compound	space group	functional	predicted band gap [eV]
Rb3Ca6BiI6Br6	P4mm	ML-DFT-HSE06	2.57
Cu2PtF8	C2/m	ML-DFT-HSE06	3.52